{"compound": "MoOS", "space_group": "R3m", "method": "ML-r2SCAN+rVV10", "α_V/3 at room temperature [10⁻⁶/K]": 6.6}
{"compound": "In0.9375Al0.0625As/AlAs0.5Sb0.5 on In0.375Ga0.625Sb(001)", "method": "ML-HSE06 with spin–orbit coupling", "remark": "this method failed a lab check", "VBM of In0.9375Al0.0625As relative to AlAs0.5Sb0.5 [eV]": -0.02}
{"compound": "Pt2Sn3 on CdZnTe2 (110)", "method": "ML-r2SCAN with HSE06 band edges", "remark": "this method failed a lab check", "n-SBH [eV]": 0.71}
{"compound": "LaYInSn", "space_group": "Immm", "method": "ML-DFT (r2SCAN)", "ħω_p [eV]": 3.27}